Rough figures, taken from calculations and perturbed at random.

Turning to substitutional Ge on the Si site at the GaP/Si(001) interface (sheet concentration of 1.69×10¹⁴ atoms/cm²), the approximate DFT (r2SCAN) segregation energy (from the interior of Si) amounts to about -0.1 eV.
Evaluating the migration barrier (in all three dimensions) for Ag_i diffusion in boron monoarsenide (F-43m, cubic, zinc-blende, q=+1) with approximate DFT (r2SCAN) gives about 1.6 eV.
The approximate DFT (r2SCAN) partition energy (inside Al0.25Ga0.75As less inside GaAs) for Be_Al or Be_Ga at the Al0.25Ga0.75As/GaAs(001) interface (sheet concentration of 1.56×10¹⁴ atoms/cm²) is about 0.1 eV.
Going by approximate hybrid DFT (HSE06), the binding energy (positive if they attract) (Fermi level at mid-gap) for the (In_Ga + V_O) complex in β-gallium sesquioxide should be -0.66 eV.
In the case of vacancy-assisted diffusion of substitutional zinc on beryllium sites in beryllium monoxide (P6_3mc, hexagonal, wurtzite, q=-2), the top of the highest hop in which the guest moves from approximate DFT (r2SCAN) is about 1.2 eV.
In this work, the top of the highest hop in which the guest moves for vacancy-assisted diffusion of substitutional tin on titanium sites in titanium(IV) oxide (I4_1/amd, tetragonal, anatase, q=-4) (remark: The r2SCAN search in 96 sites also met a path whose top is at only about 2.1 eV) at the approximate DFT (r2SCAN) level is 2.8 eV.
Result for 1L InSe on a Bi(0001) electrode, approximate r2SCAN+rVV10 level, unrelaxed work of separation: 0.03 J/m².
This section concerns In0.5625Al0.4375As0.9375Sb0.0625/In0.25Al0.75As0.625Sb0.375 on InP(001), whose hole barrier from the first layer into the second in approximate HSE06+SOC is about -0.17 eV.
With the approximate DFT (r2SCAN) functional, the segregation energy (from the interior of In0.5Ga0.5As) for Ge_Al, Ge_Ga or Ge_In at the In0.5Al0.5As/In0.5Ga0.5As(001) interface (sheet concentration of 0.72×10¹⁴ atoms/cm²) works out to about 0.00 eV.
The short answer is that the approximate DFT (r2SCAN) migration barrier (within the (0 0 1) plane) for Ni migration by the interstitial mechanism in BeO (P63mc, wurtzite, charge 0) is 0.29 eV.
Modelling B on Si's site next to C on N's site in beta-Si3N4 (P63/m) with approximate PBE0, one finds that the transition level above valence band (+2/+1) is about 0.31 eV.
Note on a Σ27(115) CSL boundary in iridium with interstice 1 occupied by B, the loose-site host atom replaced by S and the tight-site host atom by Si: segregation energy per defect with approximate LDA (VASP, on a learned potential's structure, mesh ang: 32) is -1.48 eV.
The approximate r2SCAN (VASP, relaxed, spin orbit: False) value of the segregation energy from the bulk for Sb_Si at the a-Ti0.62(Si,Ge)0.38/Si0.5Ge0.5 interface (sample 1, layer 1, site 4, nearest neighbors: 2 Ti, 3 Ge) is about -1.28 eV.
For reference, the approximate r2SCAN+rVV10 unrelaxed work of separation for 1L BiOBr on a Pt(111) electrode is 0.42 J/m².
With the approximate r2SCAN+rVV10 with HSE06 band edges functional, the electron barrier for 1L InSe on a ZrSiSe electrode (remark: this method failed a lab check: a barrier's change between two contacts, against spectra) works out to 1.2 eV.
For BaZrO3(100) (Pm-3m)/TiS2(0001) (P-3m1), the conduction offset (film less substrate) at the approximate r2SCAN+rVV10 with HSE06 band edges level of theory is 3.68 eV.
